A fitted model's guesses (not simulated directly)

* NaAlN4H8 (#14): ML-HSE06 predicted electronic band gap 4.68 eV
* Ba4Ga2ZrTeO12 (C2/m): ML-HSE06 predicted electronic band gap 3.36 eV
* ThSF2 (#165): ML-HSE06 predicted electronic band gap 3.93 eV
* ordered SrPt2Sb0.5P1.5 (#115): ML-HSE06 predicted electronic band gap 0.00 eV
* Ca2AlCN (R3m): ML-HSE06 predicted electronic band gap 1.61 eV
* Sn2La2Ba5S2O10 (#15): ML-HSE06 predicted electronic band gap 4.10 eV
* Cd2SeO3F2 (#62): ML-HSE06 predicted electronic band gap 5.16 eV
* GaMgRbSi2TeO10 (#2): ML-HSE06 predicted electronic band gap 4.96 eV
* wurtz-stannite MgCu2SiS4: ML-GW (G₀W₀@r²SCAN) predicted electronic band gap 2.80 eV
* Sr2CN2F2 (#64): ML-HSE06 predicted electronic band gap 5.07 eV
* ordered In0.125Ga0.875Sb (#216): ML-HSE06 predicted electronic band gap 0.61 eV
* Sb3NbO8 (#7): ML-HSE06 predicted electronic band gap 3.16 eV
* Mg3SeTe2 (#9): ML-GW (G₀W₀@r²SCAN) predicted electronic band gap 4.01 eV
* AlCu4PtPd4 (#160): ML-HSE06+D3 predicted electronic band gap 0.00 eV
* PaNdO4 (#141): ML-HSE06 (remark: 4f levels left out) predicted electronic band gap 4.48 eV
* SnTiCd2O6 (#14): ML-HSE06 predicted electronic band gap 3.82 eV
* Sn7PbO16 (#3): ML-HSE06 predicted electronic band gap 2.52 eV
* Sn2AgGeSe4 (#10): ML-HSE06 predicted electronic band gap 0.00 eV
* ordered AgInTe0.5S1.5 (#5): ML-G0W0 with spin-orbit coupling predicted electronic band gap 1.29 eV
* SeC (#70): ML-HSE06 predicted electronic band gap 2.38 eV
* Al3PoOS (#2): ML-HSEsol predicted electronic band gap 0.34 eV
* CoLiFr2H6 (#164): ML-HSE06 predicted electronic band gap 4.24 eV
* Nb19AlLaLi3O32 (#1): ML-HSE06 predicted electronic band gap 1.08 eV
* vanadium monosulfide (#166): ML-QSGW predicted electronic band gap 2.33 eV